These calculated values have been blurred a little, so none is exact.

System: the Zr_Al–V_N pair in aluminum nitride; functional: approximate hybrid DFT (HSE06); binding energy (positive if they attract) (between neutral defects): 2.84 eV.
The predicted binding energy (positive if they attract) (between neutral defects) for the V_O–V_Zr pair in monoclinic zirconia (P21/c) (remark: the host may rearrange around v_O–v_Zr(0); the host may rearrange around v_Zr(0); v_Zr can rearrange into a lower defect), using approximate hybrid DFT (HSE06), is 6.63 eV.
With approximate hybrid DFT (HSE06), the binding energy (positive if they attract) (between neutral defects) for the F_O–Si_Ga pair in β-gallium oxide (C2/m) is -0.44 eV.
Using approximate hybrid DFT (HSE06), we find that the binding energy (positive if they attract) (between neutral defects) for Si on Y's site next to Si on Y's site in cubic Y2O3 (Ia-3) (remark: the host may rearrange around Si_Y–Si_Y(0)) is about 1.7 eV.
The binding energy (positive if they attract) (between neutral defects) obtained with approximate hybrid DFT (HSE06) for the B_Ga–Li_i pair in gallium arsenide is about 0.07 eV.
For reference, the approximate hybrid DFT (HSE06) binding energy (positive if they attract) (between neutral defects) for the Mg_Al–H_i pair in sapphire (alumina) is about 5.87 eV.
System: the Sn_Si–N_i pair in silicon; functional: approximate hybrid DFT (HSE06); binding energy (positive if they attract) (between neutral defects): about 0.1 eV.
What does approximate hybrid DFT (HSE06) give for the binding energy (positive if they attract) (between neutral defects) of the P_Si–P_Si pair in zircon-type hafnium silicate? about 1.64 eV.
